These notes report only estimates from a machine-learned model of what the named methods would give, not calculations or measurements. Some random noise has been added.

Property: interface segregation energy (lowest-energy interface site minus semiconductor bulk site); system: interstitial Mo at the interface of Si(111) with an overlayer of Y3Ge5 (remark: an idealized interface); estimated r2SCAN value: about -0.23 eV.
Applied to the Mg_Si substitutional defect located at the Si(001)/LaCu2 (relaxed from COD 1524225) boundary (remark: an idealized interface), estimated r2SCAN gives the segregation energy (negative when the best interface site is more stable than a site inside the semiconductor) as about -3.2 eV.
According to estimated r2SCAN, the best-site segregation energy for amorphous Sc0.8Y0.2O1.5 on Si(001) with substitutional N at the interface (remark: an idealized interface; a learned potential made the glass) equals -0.95 eV.
For Cr at an interstitial site at an interface site in the amorphous Al2Si2O7/Ge(001) stack (remark: an idealized interface; a learned potential made the glass), the estimated r2SCAN dopant segregation energy is -1.28 eV.
What does estimated r2SCAN give for the interfacial dopant segregation energy of an interstitial Ag atom in the interfacial region of RuO2/Si(110) (remark: an idealized interface)? -1.04 eV.
The interface segregation energy (lowest-energy interface site minus semiconductor bulk site) that estimated r2SCAN assigns to S occupying one Ge site sitting between the Mo (bcc) film and the Ge(110) surface (remark: an idealized interface) is about -3.2 eV.
For Sc on SiGe(110) with the Ga_Si substitutional defect at the interface (remark: an idealized interface), estimated r2SCAN gives the interfacial segregation energy as -0.68 eV.
In estimated r2SCAN, the dopant segregation energy (positive if the dopant prefers the semiconductor interior to every interface site) associated with Be on the Si sublattice at the junction of amorphous Ta0.6Si0.4O2.3 and Si(001) (remark: an idealized interface; a learned potential made the glass) is -1.1 eV.
With the estimated r2SCAN functional, the segregation energy (dopant energy at the best interface site minus that inside the semiconductor) for one Ru atom in an interstitial position at the interface that SiGe(001) forms with Ru2Si (Co2Si type) (remark: an idealized interface) works out to about -2.40 eV.
Density functional theory with estimated r2SCAN puts the interface segregation energy (referenced to the dopant inside the semiconductor, negative if the best interface site attracts it) for an extra vanadium atom between lattice sites where Rh2Ge (Co2Si type) meets Si(001) (remark: an idealized interface) at about -2.17 eV.
For Cu at an interstitial site at the Ge(001) face beneath a layer of Ni2Si (Co2Si type) (remark: an idealized interface), the minimum segregation energy (interface minus semiconductor interior, at the most favourable site) expected from estimated r2SCAN is -1.8 eV.
Here the minimum segregation energy (interface minus semiconductor interior, at the most favourable site) for interstitial Cr at the buried interface of Cr-covered SiGe(001) (remark: an idealized interface) is given by estimated r2SCAN as about -1.7 eV.
This section concerns Sb substituting for Si at the boundary between Si(110) and a film of CaSi (remark: an idealized interface), whose interfacial segregation energy in estimated r2SCAN is about -1.16 eV.
At the estimated r2SCAN level, the bulk-to-interface segregation energy for one C atom in an interstitial position at the interface that Si(110) forms with HfGa3 (remark: an idealized interface) is about -2.56 eV.
